At the ML-DFT (r2SCAN) level, La8In2P11H9O29 in C2/m (at 300 K) shows a median speed (heat carriers) of 2.2 km/s.

According to ML-DFT (r2SCAN), rhombohedral Cr3AlMn2Se8 in R-3m (absolute temperature 300 K) has a median speed (heat carriers) of 2.5 km/s.

According to ML-DFT (r2SCAN), trigonal In6Se3S2 in P321 (absolute temperature 300 K) has a median speed (heat carriers) of 1.3 km/s.

According to ML-r2SCAN+rVV10, CsTbS2 in R-3m (at 300 K) has a median speed (heat carriers) of 1.9 km/s.

According to ML-r2SCAN+U, orthorhombic LiUO5 in Pbcm (absolute temperature 300 K) has a median speed (heat carriers) of 2.6 km/s.

At the ML-r2SCAN+rVV10 level, Fr4AcPrCl10 in P4/nmm (at 300 K) shows a median speed (heat carriers) of 1.3 km/s.

At the ML-r2SCAN+rVV10 level, orthorhombic Bi3Ag3Ca4Sr5P2 in Imm2 (absolute temperature 300 K) shows a median speed (heat carriers) of 1.8 km/s.

At the ML-r2SCAN+rVV10 level, rhombohedral YCl3 in R-3 (absolute temperature 300 K) shows a median speed (heat carriers) of 1.7 km/s.

At the ML-DFT (r2SCAN) level, orthorhombic CrSmS3 in Pnma (absolute temperature 300 K) shows a median speed (heat carriers) of 2.7 km/s.

According to ML-r2SCAN+rVV10, Ra3Se2S in Immm (at 300 K) has a median speed (heat carriers) of 1.6 km/s.

According to ML-DFT (r2SCAN), SrTi(PO4)2 in C2/c (at 300 K) has a median speed (heat carriers) of 3.0 km/s.

According to ML-r2SCAN+U, monoclinic CoSrSeO6 in Cc (absolute temperature 300 K) has a median speed (heat carriers) of 3.2 km/s.

According to ML-r2SCAN+U, rhombohedral SbMoF6 in R-3 (absolute temperature 300 K) has a median speed (heat carriers) of 2.3 km/s.

At the ML-DFT (r2SCAN) level, hexagonal InCdLa3S7 in P63 (absolute temperature 300 K) shows a median speed (heat carriers) of 2.1 km/s.

According to ML-DFT (r2SCAN), triclinic Ga6Dy3CeS15 in P-1 (absolute temperature 300 K) has a median speed (heat carriers) of 2.2 km/s.

At the ML-r2SCAN+rVV10 level, triclinic Ga2ZnTe2Se2 in P1 (absolute temperature 300 K) shows a median speed (heat carriers) of 2.0 km/s.

According to ML-DFT (r2SCAN), orthorhombic AgBaSeH in Cmme (absolute temperature 300 K) has a median speed (heat carriers) of 1.6 km/s.

According to ML-DFT (r2SCAN), orthorhombic RhCuGeS4 in Imma (absolute temperature 300 K) has a median speed (heat carriers) of 3.1 km/s.

According to ML-r2SCAN+rVV10, Ag2MgGeSe4 in I-42m (at 300 K) has a median speed (heat carriers) of 1.4 km/s.

At the ML-DFT (r2SCAN) level, tetragonal Zn8Fe12Cu4Ge7RuS32 in P-4 (absolute temperature 300 K) shows a median speed (heat carriers) of 2.6 km/s.

According to ML-DFT (r2SCAN), cubic Y3B2Ga3O12 in Ia-3d (absolute temperature 300 K) has a median speed (heat carriers) of 3.9 km/s.

According to ML-r2SCAN+U, trigonal IrVBiO6 in P-31c (absolute temperature 300 K) has a median speed (heat carriers) of 2.1 km/s.

At the ML-DFT (r2SCAN) level, RuU2O8 in C2/c (at 300 K) shows a median speed (heat carriers) of 2.6 km/s.

At the ML-DFT (r2SCAN) level, orthorhombic AlMgYGeO6 in Ibca (absolute temperature 300 K) shows a median speed (heat carriers) of 4.1 km/s.

According to ML-r2SCAN+U, rhombohedral SnFe3Bi3SrO12 in R3 (absolute temperature 300 K) has a median speed (heat carriers) of 2.4 km/s.

According to ML-r2SCAN+rVV10, monoclinic CdK4P2 in Cm (absolute temperature 300 K) has a median speed (heat carriers) of 1.9 km/s.

At the ML-r2SCAN+rVV10 level, cubic ordered Mg0.75Cd0.25Te in P-43m (absolute temperature 300 K) shows a median speed (heat carriers) of 1.7 km/s.

At the ML-r2SCAN+rVV10 level, orthorhombic Zr2O3Te in Pcca (absolute temperature 300 K) shows a median speed (heat carriers) of 2.7 km/s.

At the ML-DFT (r2SCAN) level, tetragonal SnMnCu2Se4 in I-4 (absolute temperature 300 K) shows a median speed (heat carriers) of 2.0 km/s.

According to ML-DFT (r2SCAN), KLaV2O7 in P21/c (at 300 K) has a median speed (heat carriers) of 2.0 km/s.

According to ML-r2SCAN+U, rhombohedral Mg16Cu3O19 in R-3 (absolute temperature 300 K) has a median speed (heat carriers) of 5.1 km/s.

According to ML-r2SCAN+rVV10, tetragonal ordered Al2Ge0.5Si0.5Te in I-42m (absolute temperature 300 K) has a median speed (heat carriers) of 2.5 km/s.